{"compound": "AlLa", "space_group": "Cmcm", "system": "(001) surface", "method": "ML-r2SCAN+rVV10", "work function [eV]": 3.4}
{"compound": "amorphous Ti86Zr14 oxide", "method": "ML-DFT (r2SCAN)", "remark": "a learned potential made the glass", "static dielectric constant": 31}
{"compound": "IrSi/InAlAs2(001)", "method": "ML-DFT (r2SCAN)", "interface energy [J/m²]": 1.3}
{"compound": "Mn4O", "space_group": "Cmce", "system": "(011) surface", "method": "ML-DFT (r2SCAN)", "surface energy [J/m²]": 1.3}
{"compound": "CoNiRh", "space_group": "Imm2", "method": "ML-hybrid DFT (HSE06)", "predicted band gap [eV]": 0.0}
{"compound": "NaPrTe2", "space_group": "Fd-3m", "system": "Nd-for-Pr substitution (NdPr), at the chemical potential limit most favorable to the defect", "method": "ML-r2SCAN+rVV10 with HSE06 band edges", "remark": "further charges may be stable", "formation energy with Fermi level in mid gap [eV]": 0.0}
{"compound": "Br6HgRe", "space_group": "P-31c", "system": "(0001) surface", "method": "ML-r2SCAN+rVV10", "ionization potential [eV]": 6.5}
{"compound": "RaSiO3", "space_group": "Pm-3m", "system": "Ra and Si on each other's sites, charge: 0", "method": "ML-DFT (r2SCAN)", "energy to exchange two nearby atoms [eV]": 5.8}